According to ML-r2SCAN+rVV10 with HSE06 band edges, Sm₂O₂Te (101) contacted by tetragonal MoO₂ (100) (remark: this method failed a lab check; 4f levels left out) has a Schottky barrier height for electrons of 2.11 eV. According to ML-HSE06, interstitial Se in BaB2Se4 (Cccm) (remark: further charges may be stable) has an acceptor level (0/−) above Ev of 2.21 eV. At the ML-r2SCAN+rVV10 level, a W (110)/Ta-terminated TaB₂ (0001) (aluminium diboride type) stack (remark: this method failed a lab check) shows a separation work of 6.21 J/m². According to ML-r²SCAN, the (100) surface of Ni2RuZnN (P4/mmm) has a specific surface energy of 1.70 J/m². According to ML-r²SCAN, double perovskite Ba₂InO₆Ta (for T = 300 K) has a phonon thermal conductivity of the isotopically pure crystal of 6.5 W m-1 K-1. At the ML-r2SCAN+rVV10 with HSE06 band edges level, BeAl₂O₄ (100) on BiInO₃ (110) shows a valence band lineup (film measured from the substrate) of -0.57 eV. According to ML-r²SCAN, a (1 0 0)-oriented surface of B₃Ga₃Ge₅Nb (C2/m) has a workfunction of 4.69 eV. According to ML-r2SCANh, lithium lanthanum aluminum selenide (LiLa₆Al₃Se₁₄) (P3) has a high-frequency dielectric constant of 6.65. According to ML-r²SCAN, calcium titanium oxide (Ca₂TiO₄) (P4₂/m) has an electronic dielectric permittivity εel (r2SCAN meta-GGA) of 3.65. At the ML-r2SCAN with hybrid band edges level, a 1L WSe₂ channel with an amorphous Al₀.₅Sc₀.₅O₀.₉₁N₀.₃₉ dielectric (remark: a learned potential made the glass; this method failed a lab check) shows a conduction band offset (insulator relative to the semiconductor) of 1.67 eV. At the ML-r2SCAN with HSE06's shift level, glassy germanium-arsenic-selenium (49 at.% Ge, 21 at.% As and 30 at.% Se) (remark: a learned potential made the glass; this method failed a lab check) shows an estimated band gap energy by the Tauc method of 0.60 eV. According to ML-r²SCAN, a (0 0 1)-oriented surface of Ta₂NbMo intermetallic (P4/mmm) has a workfunction of 3.70 eV. At the ML-r2SCAN+rVV10 level, amorphous Si84N8Zr8 oxide (remark: a learned potential made the glass) shows an energy of formation of -2.94 eV per atom. According to ML-HSE06, FLi₃O₂ (R3̄c) has an estimated band gap of 5.14 eV. According to ML-r2SCAN with HSE06 band edges, Sr vacancy in SrBi2Ta2O9 (Cmc21) (in the growth that favours it most) (remark: further charges may be stable) has a defect formation energy at mid-gap of 1.20 eV. According to ML-r²SCAN, ordered Sr₀.₅Ca₀.₅Pt₂ (F4̄3m) has an electron-phonon resistivity at 300 K of 26.4 μΩ-cm.